Machine-learning estimates, not calculations

InGaZnO4 (P2/m), Re on Ga's site next to Te on O's site, an ordered alloy; ML-predicted HSE06; energy gain upon Re_Ga(+1) + Te_O(0) → Re_Ga–Te_O(+1) 0.34 eV
3C-SiC (F-43m), O_C-Sn_C pair; surrogate HSE06; neutral complex dissociation energy 1.32 eV
ferroelectric orthorhombic HfO2, Li_i interstitial beside Al substituting for Hf; ML-HSE06; binding energy (positive if they attract) (Al_Hf(-1) + Li_i(+1) → Al_Hf–Li_i(0)) 0.95 eV
Hf0.5Zr0.5O2 in hafnia's polar orthorhombic form, with Hf and Zr in alternate (001) planes, extra H atom between lattice sites and a single Ga atom replacing Hf on neighbouring sites; ML-estimated HSE06; binding energy of the -2 complex 0.17 eV